Estimates from a network trained on simulations for real and hypothetical materials (not simulated directly)

At the ML-DFT-r2SCAN level, BaPb on top of HfO₂, interfacial oxygen 2 nm⁻² (remark: a learned potential made the glass; this method failed a lab check) shows an effective work function of 3.55 eV.
At the ML-r2SCAN+rVV10 level, the neutral Ti vacancy in S2 Ti1 (space group No. 164) (at the Ti-rich extreme) shows a formation energy of 6.61 eV.
At the ML-r2SCAN+rVV10 level, boron silicon phosphorus lithium oxide glass (Si/(B+Si+P+Li) = 0.34, P/(B+Si+P+Li) = 0.09, Li/(B+Si+P+Li) = 0.06) (remark: a learned potential made the glass) shows a density of 2.09 g/cm³.
At the ML-r2SCAN+rVV10 level, Fr2SnCl6 (space group Fm-3m) shows a hole mass of 3.03 m_e.
At the ML-DFT-r2SCAN level, amorphous SiO2/HfO2 with an oxide layer of 75% Te and 25% Tl (remark: a learned potential made the glass; this method failed a lab check; the HfO2 is largely crystalline) shows a threshold shift of -0.972 V.
According to ML-r2SCAN with HSE06 band edges, a Ru₂B₃/3C-SiC(100) Schottky contact (remark: this method failed a lab check) has an electron barrier of 0.59 eV.
According to an ML model of a dielectric-dependent hybrid with spin–orbit coupling, the β-Al₁.₅In₀.₂₅Ga₀.₂₅O₃/β-(Al₀.₃₇₅Ga₀.₆₂₅)₂O₃ heterojunction, strained to β-Al₀.₅Ga₁.₅O₃ (−201) (remark: this method failed a lab check) has an electron barrier from the first layer into the second of -0.41 eV.
At the ML-DFT-r2SCAN level, a dilute In impurity in Ti (space group No. 223) shows a heat of solution from its element of -0.84 eV.
At the ML-r2SCAN+rVV10 level, Cd1 Cl6 Rb1 Rh1 (space group No. 149) shows an electron effective mass of 8.5 m_e.
At the ML-DFT-r2SCAN level, the (100) Ba1 O4 Si1 Zn1 surface (space group No. 33) shows an ionization potential of 5.19 eV.
At the ML-DFT-HSE06 level, the (210) Mn1 Rh1 Si1 Ti1 surface (space group No. 216) (from the bulk band edges) shows an ionization potential of 3.88 eV.
At the ML model of a dielectric-dependent hybrid with spin–orbit coupling level, the BaTiO₃/K₀.₅Na₀.₅NbO₃ heterojunction, strained to Ba₀.₅Sr₀.₅HfO₃ (001) (remark: this method failed a lab check) shows a hole barrier from the first layer into the second of 0.06 eV.
At the ML-HSEsol level, SrCaS2 (space group R-3m) shows an electronic permittivity of 4.35.
At the ML-DFT-r2SCAN level, Co1 Ge1 O3 (space group No. 20) shows a shear modulus of 39.6 GPa.
According to ML-r2SCAN with hybrid band edges, Al₀.₉Si₀.₁O₁.₅₅ on InGaAs₂ (remark: a learned potential made the glass; this method failed a lab check) has an electron barrier of 3.26 eV.
At the ML-r2SCAN+rVV10 level, Ge₃Si₃Te₄ glass (remark: a learned potential made the glass) shows a density of 4.65 g/cm³.
At the ML-r2SCAN+rVV10 level, tin indium gallium zinc oxide glass (In/(Sn+In+Ga+Zn) = 0.16, Ga/(Sn+In+Ga+Zn) = 0.13, Zn/(Sn+In+Ga+Zn) = 0.05) (remark: a learned potential made the glass) shows a density of 6.49 g/cm³.
According to ML-DFT-r2SCAN, Y₃Ta on top of HfO₂ (remark: a learned potential made the glass; this method failed a lab check) has an effective work function of 3.29 eV.
At the ML-DFT-r2SCAN level, a Zr₂Ni/ZnSe(001) Schottky contact shows an interface energy of -0.36 J/m².
According to ML-r2SCAN+rVV10 with HSE06 band edges, monolayer MoSi2N4 on Td-WTe2 (remark: this method failed a lab check) has an electron barrier of 0.95 eV.
At the ML-DFT-r2SCAN level, Co2 Cr8 Rh1 Ta22 (space group No. 3) shows a bulk modulus of 225 GPa.
According to ML-HSE06 with spin–orbit coupling, the ZnS₀.₀₆₂₅Se₀.₈₇₅Te₀.₀₆₂₅/CdMgS (25% Cd) heterojunction, strained to GaAs (110) (remark: this method failed a lab check) has an electron barrier from the first layer into the second of 0.15 eV.
According to ML-HSE06 with spin–orbit coupling, the In₀.₆₂₅Ga₀.₃₇₅As₀.₁₂₅P₀.₈₇₅/AlAsSb (43.75% Sb) heterojunction, strained to GaAs₀.₆₂₅Sb₀.₃₇₅ (001) (remark: this method failed a lab check) has an electron barrier from the first layer into the second of 0.45 eV.
According to ML-r2SCAN+rVV10, Bi1 N1 Nb2 P2 (space group No. 10) has a bulk modulus of 91 GPa.